A fitted model's guesses for known or invented materials (not simulated directly)

We ran an ML model of a dielectric-dependent hybrid with spin–orbit coupling on the interface of CaZrO3 with KxAg1−xTaO3 (x = 0.5), coherently strained to (001)-oriented SrSnO3 (remark: this method failed a lab check) and found that its electron barrier from the first layer into the second is -2.0 eV.
When the interface of KTaxSb1−xO3 (x = 0.75) with KxAg1−xNbO3 (x = 0.5), coherently strained to (001)-oriented SrHfO3 is calculated with an ML model of a dielectric-dependent hybrid with spin–orbit coupling (remark: this method failed a lab check), the electron barrier from the first layer into the second is -0.7 eV.
When the interface of β-AlxIn1−xGaO3 (x = 0.75) with β-Al1.25In0.5Ga0.25O3, coherently strained to (−201)-oriented β-In0.25Ga1.75O3 is calculated with an ML model of a dielectric-dependent hybrid with spin–orbit coupling (remark: this method failed a lab check), the electron barrier from the first layer into the second is 0.2 eV.
When La0.5Bi0.5Al0.75Sc0.25O3/LaAlO3 on SrTiO3(001) is calculated with an ML model of a dielectric-dependent hybrid with spin–orbit coupling (remark: this method failed a lab check), the electron barrier from the first layer into the second is 1.0 eV.
When the interface of PbTiO3 with KxNa1−xTaO3 (x = 0.5), coherently strained to (001)-oriented LaAl0.75Ga0.25O3 is calculated with an ML model of a dielectric-dependent hybrid with spin–orbit coupling (remark: this method failed a lab check), the electron barrier from the first layer into the second is 0.3 eV.
We ran an ML model of a dielectric-dependent hybrid with spin–orbit coupling on the interface of SrxCa1−xSnO3 (x = 0.5) with SrZrO3, coherently strained to (001)-oriented SrTiO3 (remark: this method failed a lab check) and found that its electron barrier from the first layer into the second is 1.3 eV.
When the interface of SrHfO3 with SrxPb1−xSnO3 (x = 0.5), coherently strained to (001)-oriented SrTiO3 is calculated with an ML model of a dielectric-dependent hybrid with spin–orbit coupling (remark: this method failed a lab check), the electron barrier from the first layer into the second is -2.0 eV.
We ran an ML model of a dielectric-dependent hybrid with spin–orbit coupling on β-In0.25Ga1.75O3/β-In0.5Ga1.5O3 on β-Ga2O3(−201) (remark: this method failed a lab check) and found that its electron barrier from the first layer into the second is -0.1 eV.
When the interface of BaxSr1−xTiO3 (x = 0.5) with BaxSr1−xHfO3 (x = 0.5), coherently strained to (001)-oriented PbSnO3 is calculated with an ML model of a dielectric-dependent hybrid with spin–orbit coupling (remark: this method failed a lab check), the electron barrier from the first layer into the second is 2.1 eV.
We ran an ML model of a dielectric-dependent hybrid with spin–orbit coupling on the interface of LaxY1−xScO3 (x = 0.5) with LaScO3, coherently strained to (001)-oriented La0.5Y0.5ScO3 (remark: this method failed a lab check) and found that its electron barrier from the first layer into the second is -0.1 eV.
When the interface of β-AlInxGa1−xO3 (x = 0.25) with β-AlGaO3, coherently strained to (001)-oriented β-Al1.25Ga0.75O3 is calculated with an ML model of a dielectric-dependent hybrid with spin–orbit coupling (remark: this method failed a lab check), the electron barrier from the first layer into the second is 0.5 eV.
When the interface of AgNbO3 with BaxPb1−xTiO3 (x = 0.5), coherently strained to (001)-oriented SrGeO3 is calculated with an ML model of a dielectric-dependent hybrid with spin–orbit coupling (remark: this method failed a lab check), the electron barrier from the first layer into the second is 0.4 eV.